Q: What does ML-r²SCAN+U give for SrNi(AsO4)(OH) (P212121) (at 300 kelvin)?
A: The phonon thermal conductivity of the isotopically pure crystal is 2.50 W/mK.

Q: What does ML-DFT-r2SCAN give for the (111) surface plane of CaAl2O4 (calcium monoaluminate) (Fd-3m)?
A: The surface energy is 1.25 J/m^2.

Q: What does ML-r²SCAN+rVV10 give for Pb(110)/monolayer GeS?
A: The unrelaxed interfacial cleavage energy is 0.48 J/m^2.

Task: estimate the ML-PBE0 result for Co2SiO5 (C2/c).
Answer: estimated band gap 3.87 eV

Task: estimate the ML model of a dielectric-dependent hybrid + SOC result for SrZrO3/CaSn0.5Ge0.5O3 on LaAl0.5Lu0.5O3(001) (remark: this method failed a lab check).
Answer: ΔEv (SrZrO3 relative to CaSn0.5Ge0.5O3) 0.06 eV

Q: What does ML-r²SCAN+rVV10 give for a film of cubic Cu3Au(100) on β-W(100) (remark: this method failed a lab check)?
A: The work of separation is 4.62 J/m^2.

Q: What does ML-r²SCAN+rVV10 with HSE06 band edges give for orthorhombic Ca2Si(100) covered by cubic SrTiO3(110), coincidence cell 3?
A: The ΔEv (SrTiO3 relative to Ca2Si) is -3.33 eV.

Q: What does ML-DFT-r2SCAN give for Rb4LaGa2Si2Sn7 (R3) (temperature: 300)?
A: The r2SCAN-BTE orientationally averaged lattice thermal conductivity at 300 K in the isotopically pure limit is 0.44 W/mK.

Task: estimate the ML-DFT-r2SCAN result for AgSrCa2Au4 (R-3m).
Answer: elastic shear modulus 17.4 GPa

Q: What does ML-r²SCAN+D3 give for amorphous Ga0.07Ge0.74Sb0.06Te0.13 (remark: a learned potential made the glass)?
A: The formation energy per atom is -0.05 eV atom⁻¹.

Task: estimate the ML-r²SCAN+rVV10 result for amorphous Zn0.68Ge0.24Sr0.08O1.24 (remark: a learned potential made the glass).
Answer: formation energy per atom -1.76 eV atom⁻¹

Task: estimate the ML-DFT-r2SCAN result for V3Mg2 (215) (I4/mmm).
Answer: surface energy 1.58 J/m^2

Task: estimate the ML-DFT-r2SCAN result for Re2O7 (dirhenium heptoxide) (Cmc21).
Answer: estimated band gap 2.90 eV

Task: estimate the ML-r²SCAN+rVV10 result for a film of tetragonal ZnF2(110) on cubic LuNiSb(110), coincidence cell 3 (remark: this method failed a lab check).
Answer: work of separation 1.43 J/m^2

Q: What does ML-r²SCAN+rVV10 give for Ca3Mn3SnGeF16 (P21/m) (remark: without LO-TO splitting)?
A: The highest Γ-point phonon frequency is 499 cm⁻¹.

Task: estimate the ML-r²SCAN+rVV10 result for a film of bcc Na(110) on rhombohedral AlF3(0001) (remark: this method failed a lab check).
Answer: work of separation 1.15 J/m^2